Si(110) covered by ScCu
functional: ML-r²SCAN with HSE06 band edges
remark: this method failed a lab check
electron barrier height: 0.27 eV

AlGaAs2(110) covered by YCu2
functional: ML-r²SCAN with HSE06 band edges
remark: this method failed a lab check
electron barrier height: 0.72 eV

diamond(111) covered by Ag3Sn
functional: ML-r²SCAN with HSE06 band edges
remark: this method failed a lab check
electron barrier height: 4.03 eV

InP(110) covered by MoNi3
functional: ML-r²SCAN with HSE06 band edges
remark: this method failed a lab check
electron barrier height: 0.30 eV

6H-SiC(0001) covered by TiPt8
functional: ML-r²SCAN with HSE06 band edges
remark: this method failed a lab check
electron barrier height: 1.73 eV

β-Ga2O3(-201) covered by V3Sb
functional: ML-r²SCAN with HSE06 band edges
remark: this method failed a lab check
electron barrier height: -0.14 eV

6H-SiC(000-1) covered by Sc5Sn3
functional: ML-r²SCAN with HSE06 band edges
remark: this method failed a lab check
electron barrier height: 0.80 eV

Si(111) covered by Ni3Sb
functional: ML-r²SCAN with HSE06 band edges
remark: this method failed a lab check
electron barrier height: 0.53 eV

GaAs(110) covered by Mn5Si3
functional: ML-r²SCAN with HSE06 band edges
remark: this method failed a lab check
electron barrier height: 0.49 eV

GaAs(110) covered by TaNi2
functional: ML-r²SCAN with HSE06 band edges
remark: this method failed a lab check
electron barrier height: 0.54 eV

Ta5B6 on GaN(0001)
functional: ML-r²SCAN with HSE06 band edges
remark: this method failed a lab check
electron barrier height: 1.22 eV

Ge(001) covered by Mg3La
functional: ML-r²SCAN with HSE06 band edges
remark: this method failed a lab check
electron barrier height: 0.30 eV